Surrogate-model predictions

W(110) on YB-ended YB2(11−21) (aluminium diboride structure) by estimated r2SCAN+rVV10 (remark: this method has passed no lab check, and failed one on pairs that react) → work of interfacial separation per unit area 4.5 J/m2
LaSn3(111) (Pm-3m) grown on RbHoS2(0001) (R-3m) by estimated r2SCAN+rVV10 (remark: this method failed a lab check: work of separation) → interface separation energy 0.2 J/m2
V3B4(110) (Immm) grown on Tm(0001) (P63/mmc) by estimated r2SCAN+rVV10 → interface separation energy 3.9 J/m2
ZnTe(100) (F-43m) grown on Li3TaO4(001) (C2/c) by estimated r2SCAN+rVV10 → interface separation energy 0.8 J/m2
Ru(0001) (P63/mmc) grown on Ba5Ta4O15(0001) (P-3m1) by estimated r2SCAN+rVV10 (remark: this method failed a lab check: work of separation) → interface separation energy 0.6 J/m2
TaSe3(10-1) (P21/m) grown on LaBi(100) (Fm-3m) by estimated r2SCAN+rVV10 → interface separation energy 0.6 J/m2
GaN(0001)A (P63mc) grown on Zr2N2S(0001) (P63/mmc) by estimated r2SCAN+rVV10 → interface separation energy 3 J/m2
film of V(110) on N-ended ε-TaN-type TaN(11−21) by estimated r2SCAN+rVV10 (remark: this method has passed no lab check, and failed one on pairs that react) → work of interfacial separation per unit area 4.8 J/m2
film of K(110) on ZrSiO4(101) by estimated r2SCAN+rVV10 (remark: this method failed a lab check: a work of adhesion's change between two substrates) → work of interfacial separation per unit area 0.9 J/m2
Au(111) on ZnWO4(010) (wolframite structure) by estimated r2SCAN+rVV10 (remark: this method failed a lab check: a work of adhesion's change between two substrates) → work of interfacial separation per unit area 0.5 J/m2
Ru(0001) (P63/mmc) grown on Pd2Si(0001) (P-62m) by estimated r2SCAN+rVV10 → interface separation energy 3.9 J/m2
Fm-3m LaS(100) on Im-3m Nb(100) by estimated r2SCAN+rVV10 → interface separation energy 1.9 J/m2
film of Cu3Au(111) on B-ended ScB2(11−21) by estimated r2SCAN+rVV10 (remark: this method has passed no lab check, and failed one on pairs that react) → work of interfacial separation per unit area 3.3 J/m2
BaAg2(011) (Imma) grown on TiO2(101) (I41/amd) by estimated r2SCAN+rVV10 (remark: this method failed a lab check: work of separation) → interface separation energy 1 J/m2
Y2C3(100) (I-43d) grown on Pb(100) (Fm-3m) by estimated r2SCAN+rVV10 → interface separation energy 1.3 J/m2
NbP(101) (I41md) grown on ZrPtGe(001) (Pnma) by estimated r2SCAN+rVV10 → interface separation energy 3.3 J/m2